Values estimated by a neural network for known or invented materials (not first-principles results):

At the ML-r²SCAN level, Ge₂ReO₆ (011) [P2₁/c] shows a surface energy σ of 1.2 J/m^2.